Rough figures, taken from calculations and perturbed at random

approximate HSE06 predicts that the C_Al-V_O pair in α-Al2O3 (R-3c) (remark: C_Al–v_O can rearrange into a lower defect) has a neutral complex dissociation energy of 2.49 eV.